# Predictions of a model fitted to DFT for known or invented materials (not calculations)

ML-DFT-r2SCAN run on ordered Mg0.25Zn0.75O [P-43m] finished: G = 44 GPa